Estimated by a model fitted to DFT

formula & functional & remark & work of separation [J m-2] \\
\hline
BaGeF6(11-20) on a hexagonal CdSe(10-10) substrate & ML-estimated r²SCAN+rVV10 & - & 0.27 \\
Pm-3m TaIr3(111) on Pm-3m TmIn3(111) & ML-estimated r²SCAN+rVV10 & - & 3.42 \\
K2SnCl6(110) on a Tl2PtCl6(110) substrate & ML-estimated r²SCAN+rVV10 & - & 0.41 \\
CoB(001) on an InF3(0001) substrate & ML-estimated r²SCAN+rVV10 & this method failed a lab check: work of separation & 1.29 \\
YB2(10-11) on a Mo(100) substrate & ML-estimated r²SCAN+rVV10 & - & 3.88 \\
PdGe(111) on a CdBr2(0001) [4H polytype] substrate & ML-estimated r²SCAN+rVV10 & this method failed a lab check: work of separation & 0.47 \\
LaZn(110) on a Fe3C(010) substrate & ML-estimated r²SCAN+rVV10 & - & 2.78 \\
ScGe(001) on a HfB12(110) substrate & ML-estimated r²SCAN+rVV10 & - & 3.09 \\
Ag(110) on a Pd3B(001) substrate & ML-estimated r²SCAN+rVV10 & - & 2.25 \\
Ag(001) on Si3N4(0001) (α-silicon nitride structure) & ML-estimated r²SCAN+rVV10 & this method failed its lab check & 0.96 \\
PdSi(101) on a hexagonal C(0001) substrate & ML-estimated r²SCAN+rVV10 & - & 0.39 \\
rhombohedral GeTe(11-20) on a cubic SrZrO3(100) substrate & ML-estimated r²SCAN+rVV10 & - & 0.65 \\
IrGe4(0001) on a Cs2SnCl6(111) substrate & ML-estimated r²SCAN+rVV10 & this method failed a lab check: work of separation & 0.25 \\
P63/mmc NiAs(10-10) on P6/mmm LaGa2(10-11) & ML-estimated r²SCAN+rVV10 & - & 1.91 \\
Ba2OTe(001) on a MgI2(0001) substrate & ML-estimated r²SCAN+rVV10 & - & 0.23 \\
hexagonal CdS(0001)A on a Na2S(111) substrate & ML-estimated r²SCAN+rVV10 & - & 0.55 \\
Sr(001)/wurtzite-type ZnO(10−10) & ML-estimated r²SCAN+rVV10 & this method failed a lab check: a work of adhesion's change between two substrates & 1.42 \\
VIr3(110) on an AlNbO4(20-1) substrate & ML-estimated r²SCAN+rVV10 & this method failed a lab check: work of separation & 1.06 \\
P42/mnm TaO2(110) on Pnma TiSi(001) & ML-estimated r²SCAN+rVV10 & - & 1.41 \\
Tl(0001)/monazite-type LaPO4(010) & ML-estimated r²SCAN+rVV10 & this method failed a lab check: a work of adhesion's change between two substrates & 0.39 \\
Pd20Te7(01-12) on a Rb2Se(110) substrate & ML-estimated r²SCAN+rVV10 & this method failed a lab check: work of separation & 0.93 \\
Sc(0001) on Ti-ended PbTiO3(100) (tetragonal perovskite structure) & ML-estimated r²SCAN+rVV10 & this method failed a lab check: a work of adhesion's change between two substrates & 3.04 \\
Fm-3m K2Se(110) on F-43m GaAs(100) & ML-estimated r²SCAN+rVV10 & - & 0.64 \\
BaMoO3(100) on an ErSb(100) substrate & ML-estimated r²SCAN+rVV10 & - & 1.44 \\